Predictions of a model fitted to DFT for known or invented materials (not simulated directly)

When a (10-11) slab of Y4BiSbSe3S6 (P-3m1) (from the bulk band edges) is calculated with ML-r2SCAN, the ionization potential is 5.47 eV.
When Be3ZnAs2P2 (P212121) is calculated with ML-HSE06, the estimated electronic band gap is 1.46 eV.
When amorphous Fe44N32H10B14 at 2.383 g/cm³ is calculated with ML-r2SCAN+rVV10 (remark: a learned potential made the glass), the elastic modulus is 189 GPa.
When an isolated Si impurity in Sb (R-3m) is calculated with ML-r2SCAN+rVV10, the E_sol relative to the pure solute element is 0.69 eV.
We ran ML-r2SCAN with HSE06 band edges on Te on As's site in ZnIn4As4Te (I-4) (in the growth that favours it most) (remark: further charges may be stable) and found that its defect formation energy with EF halfway between the VBM and CBM is -0.25 eV.
We ran ML-RPBE on a (105) slab of intermetallic CoRh3Al4 (P4/mmm) and found that its DFT-RPBE adsorption energy E_ads of H is -0.46 eV.
When amorphous Sb16Te3Se55S26 is calculated with ML-r2SCAN with HSE06's shift (remark: a learned potential made the glass; this method failed a lab check), the estimated Tauc optical gap is 1.33 eV.
We ran ML-r2SCAN+rVV10 on the Pm-3m Ca3SnO (110)/P21/c ZrO2 (110) interface, coincidence cell 2 (remark: this method failed a lab check) and found that its ideal work of separation is 1.24 J/m2.
We ran an ML model of a dielectric-dependent hybrid + SOC on the β-(Al0.75In0.25)2O3–β-Al0.25In0.25Ga1.5O3 heterointerface, (010) orientation, at the in-plane lattice constant of β-In0.25Ga1.75O3 (remark: this method failed a lab check) and found that its VBO (β-Al1.5In0.5O3 − β-Al0.25In0.25Ga1.5O3) is -0.26 eV.
When a (10-10) slab of Ca11CuGe5Ir2 (P63/mcm) is calculated with ML-r2SCAN, the ΔE_H* (r2SCAN) is -0.80 eV.
We ran ML-r2SCAN+rVV10 with HSE06 band edges on monolayer GeSe on Ga(010) (remark: this method failed a lab check) and found that its n-type Schottky barrier is 0.94 eV.
We ran ML-HSE06 on a learned potential's paths on Vac_Y migration in Y3B5O12 (Ia-3d) (ion charge: 3, path: the easiest) and found that its Em is 2.98 eV.
We ran an ML model of the study of adsorption in HSE06 (starting from r2SCAN's structures) on a (111) slab of AcLuBi2O6 (actinium lutetium bismuth oxide) (P1) and found that its hydrogen adsorption energy calculated with the HSE06 hybrid functional is 0.03 eV.
When a (120) slab of FeO(NO3) (Pna21) (from the bulk band edges) is calculated with ML-HSE06, the ionization potential is 9.14 eV.
We ran ML-r2SCAN on intermetallic Na2Au3Al4Mn (P-4m2) and found that its estimated electronic band gap is 0.00 eV.
When crystalline Al3VC4 in contact with a-ZrO2 is calculated with ML-r2SCAN (remark: a learned potential made the glass), the unrelaxed work of separation is 3.13 J/m2.
We ran ML-r2SCAN+rVV10 with HSE06 band edges on the F-43m BeS (110)/Pna21 CdP2 (100) heterojunction and found that its VBO (BeS − CdP2) is -1.63 eV.
When MoS2 monolayer/NbSe2 is calculated with ML-r2SCAN+rVV10 with HSE06 band edges (remark: this method failed a lab check), the n-type Schottky barrier is 1.42 eV.
We ran ML-HSE06 + SOC on AlSb/In0.4375Ga0.5625As0.5Sb0.5 on GaSb(001) (remark: this method failed a lab check) and found that its CBO (In0.4375Ga0.5625As0.5Sb0.5 − AlSb) is -0.99 eV.
When Mg2BiNbO6 (magnesium bismuth niobium oxide) (Cc) is calculated with ML-r2SCAN (remark: without LO-TO splitting), the highest phonon wavenumber at q = 0 (without LO–TO splitting) is 810 cm-1.
We ran ML-HSE06 on K on Ba's site in BaZn2O3 (Immm) (remark: further charges may be stable) and found that its acceptor level (0/−) above Ev is 0.00 eV.
When amorphous Ga74Si26 oxide is calculated with ML-r2SCAN+rVV10 (remark: a learned potential made the glass), the elastic modulus is 91 GPa.
When the P-62m Pt2Ge (10-10)/P-4m2 CdZnTe2 (100) [zincblende (110)] interface is calculated with ML-r2SCAN+rVV10 (remark: this method failed a lab check), the ideal work of separation is 1.25 J/m2.
We ran ML-r2SCAN with hybrid band edges on an a-Ta0.6Ge0.4O2.3 gate dielectric on WSe2 monolayer (remark: a learned potential made the glass; this method failed a lab check) and found that its ΔEc (Ta0.6Ge0.4O2.3 minus WSe2) is 0.43 eV.